These calculated values have been blurred a little, so none is exact

Formula & Case & Method & Binding energy E_b for C_{Ga}^+ + Ge_{Ga}^+ + e⁻ -> (C_{Ga}–Ge_{Ga})^+ (energy cost of separating the pair) [eV] \\
\hline
alpha-gallium(III) nitride & Ge_{Ga}-C_{Ga} pair & approximate HSE06 & 0.37 \\